Surrogate-model predictions for real and hypothetical materials.

non-crystalline Sb0.69Se0.17Si0.09Te0.05
functional: ML-r2SCAN+rVV10
remark: a learned potential made the glass
material density: 5.59 g/cc